# Estimates from a network trained on simulations for known or invented materials (not calculations)

We ran ML-r2SCAN on a-Al2O3 covered by ZrCa (remark: a learned potential made the glass; this method failed a lab check) and found that its effective work function is 3.29 eV.
We ran ML-r2SCAN on a-HfO2 covered by crystalline Si3W, interfacial oxygen 7 nm⁻² (remark: a learned potential made the glass; this method failed a lab check) and found that its effective work function is 3.88 eV.
When a-ZrO2 covered by NSn is calculated with ML-r2SCAN (remark: a learned potential made the glass; this method failed a lab check), the effective work function is 4.14 eV.
We ran ML-r2SCAN on a-Al2O3 covered by GaAl, interfacial oxygen 4.5 nm⁻² (remark: a learned potential made the glass; this method failed a lab check) and found that its effective work function is 3.94 eV.
When largely disordered Ag3Ga on amorphous Al2O3 with 7 O/nm² between them is calculated with ML-r2SCAN (remark: a learned potential made the glass; this method failed a lab check), the effective work function is 5.68 eV.
When V3Ba on amorphous Al2O3 with 7 O/nm² between them is calculated with ML-r2SCAN (remark: a learned potential made the glass; this method failed a lab check), the effective work function is 3.20 eV.
When a-ZrO2 covered by largely disordered RuTa, interfacial oxygen 7 nm⁻² is calculated with ML-r2SCAN (remark: a learned potential made the glass; this method failed a lab check), the effective work function is 4.25 eV.
When a-HfO2 covered by CoPt, interfacial oxygen 4.5 nm⁻² is calculated with ML-r2SCAN (remark: a learned potential made the glass; this method failed a lab check), the effective work function is 5.54 eV.
We ran ML-r2SCAN on a-HfSiO4 covered by crystalline Re (remark: a learned potential made the glass; this method failed a lab check) and found that its effective work function is 4.65 eV.
We ran ML-r2SCAN on a-SiO2 covered by Y3Ir (remark: a learned potential made the glass; this method failed a lab check) and found that its effective work function is 3.15 eV.
When Pd3Ta on amorphous Al2O3 is calculated with ML-r2SCAN (remark: a learned potential made the glass; this method failed a lab check), the effective work function is 4.53 eV.
When a-Al2O3 covered by Ca3V, interfacial oxygen 2 nm⁻² is calculated with ML-r2SCAN (remark: a learned potential made the glass; this method failed a lab check), the effective work function is 3.23 eV.
When MgV on amorphous ZrO2 is calculated with ML-r2SCAN (remark: a learned potential made the glass; this method failed a lab check), the effective work function is 3.55 eV.
When Tc3Pb on amorphous Al2O3 is calculated with ML-r2SCAN (remark: a learned potential made the glass; this method failed a lab check), the effective work function is 4.33 eV.
When a-HfSiO4 covered by crystalline TiN is calculated with ML-r2SCAN (remark: a learned potential made the glass; this method failed a lab check), the effective work function is 3.93 eV.
When a-Al2O3 covered by crystalline TaC, interfacial oxygen 2 nm⁻² is calculated with ML-r2SCAN (remark: a learned potential made the glass; this method failed a lab check), the effective work function is 4.93 eV.
We ran ML-r2SCAN on largely disordered RhRe on amorphous HfO2 with 7 O/nm² between them (remark: a learned potential made the glass; this method failed a lab check) and found that its effective work function is 5.59 eV.
When a-HfSiO4 covered by PtSr is calculated with ML-r2SCAN (remark: a learned potential made the glass; this method failed a lab check), the effective work function is 3.70 eV.
We ran ML-r2SCAN on Ir3Ag on amorphous Al2O3 with 2 O/nm² between them (remark: a learned potential made the glass; this method failed a lab check) and found that its effective work function is 5.08 eV.
We ran ML-r2SCAN on La3Zr on amorphous Al2O3 (remark: a learned potential made the glass; this method failed a lab check) and found that its effective work function is 3.42 eV.
When a-SiO2 covered by Sr3Ti is calculated with ML-r2SCAN (remark: a learned potential made the glass; this method failed a lab check), the effective work function is 2.91 eV.
We ran ML-r2SCAN on a-ZrO2 covered by Be3Co (remark: a learned potential made the glass; this method failed a lab check) and found that its effective work function is 3.74 eV.
We ran ML-r2SCAN on a-ZrO2 covered by Mo3Mn (remark: a learned potential made the glass; this method failed a lab check) and found that its effective work function is 4.02 eV.
We ran ML-r2SCAN on a-Al2O3 covered by BaZr, interfacial oxygen 4.5 nm⁻² (remark: a learned potential made the glass; this method failed a lab check) and found that its effective work function is 3.06 eV.
When crystalline Pd3Ta on amorphous Al2O3 is calculated with ML-r2SCAN (remark: a learned potential made the glass; this method failed a lab check), the effective work function is 4.61 eV.
When a-Al2O3 covered by AuTi, interfacial oxygen 2 nm⁻² is calculated with ML-r2SCAN (remark: a learned potential made the glass; this method failed a lab check), the effective work function is 4.12 eV.
We ran ML-r2SCAN on a-HfSiO4 covered by crystalline MoTi (remark: a learned potential made the glass; this method failed a lab check) and found that its effective work function is 4.10 eV.
When largely disordered HfNi on amorphous HfO2 with 4.5 O/nm² between them is calculated with ML-r2SCAN (remark: a learned potential made the glass; this method failed a lab check), the effective work function is 3.67 eV.
We ran ML-r2SCAN on a-HfO2 covered by crystalline Ti3AlN4, interfacial oxygen 2 nm⁻² (remark: a learned potential made the glass; this method failed a lab check) and found that its effective work function is 4.15 eV.
When Al3Re on amorphous SiO2 is calculated with ML-r2SCAN (remark: a learned potential made the glass; this method failed a lab check), the effective work function is 3.90 eV.
When a-SiO2 covered by Cu3Hf is calculated with ML-r2SCAN (remark: a learned potential made the glass; this method failed a lab check), the effective work function is 4.00 eV.
When a-ZrO2 covered by crystalline Rh3Hf, interfacial oxygen 2 nm⁻² is calculated with ML-r2SCAN (remark: a learned potential made the glass; this method failed a lab check), the effective work function is 4.34 eV.